Machine-learning estimates, not calculations

Calculations on As in interstitial configuration with charge +1 in AlN (space group P63mc) (wurtzite) with surrogate r2SCAN yield a migration barrier of 1.21 eV.
With estimated r2SCAN, we obtain for the +2 state of Be_int in C (space group Fd-3m) (diamond-cubic) a migration barrier of 1.25 eV.
With ML-estimated r2SCAN, we obtain for interstitial Mg atoms, q = 0 in ZnTe (space group F-43m) (zinc-blende) a kinetic barrier to long-range diffusion of 1.01 eV.
Calculations on the 0 state of interstitially diffusing Hf in zinc-blende InP with estimated HSE06 yield a long-range migration barrier of 1.57 eV.
Calculations on Si in interstitial configuration with charge +4 in rhombohedral YOF with estimated r2SCAN yield a migration barrier of 2.24 eV.
With ML-estimated r2SCAN, we obtain for interstitial N with charge +3 in θ-Al2O3 a kinetic barrier to long-range diffusion of 1.21 eV.
With surrogate HSE06, we obtain for B_int^+1 in MgO (space group Fm-3m) (rock-salt) a hopping barrier for long-range diffusion of 1.88 eV.
With estimated r2SCAN, we obtain for the Co interstitial, q = +3 in SiC (space group P63mc) (4H) a migration barrier of 2.99 eV.
Calculations on the Bi interstitial in the +3 charge state in HfO2 (polar orthorhombic) with ML-estimated r2SCAN yield a migration energy of 2.06 eV.
With ML-estimated r2SCAN, we obtain for N_O bound to a nearest-neighbour O vacancy [0] in BeO (wurtzite) a kinetic barrier to long-range diffusion of 3.86 eV.
Calculations on P on O moving with a neighbouring V_O, q = +1 in Ga2O3 (β-phase) with surrogate HSE06 yield an activation energy for migration of 2.52 eV.
With surrogate HSE06, we obtain for Pd on interstitial sites, q = 0 in BAs (zinc-blende) a migration energy of 1.07 eV.
With ML-estimated r²SCAN, we obtain for vanadium diffusing interstitially in ZrO2 (space group P21/c) (monoclinic, q = +4) a migration barrier of 2.18 eV.
Calculations on Fe migration by the interstitial mechanism in YF3 (space group Pnma) (orthorhombic, charge +2) with ML-estimated HSE06 yield a rate-limiting migration barrier of 1.52 eV.
With estimated r2SCAN, we obtain for substitutional Ba on the Ta sublattice diffusing with a Ta vacancy in TaC (rock-salt) a long-range migration barrier of 5.17 eV.
Calculations on vacancy-assisted Na on Ga sites (with V_Ga) carrying total charge -5 in zinc-blende GaAs with ML-HSE06 yield an activation energy for migration of 2.16 eV.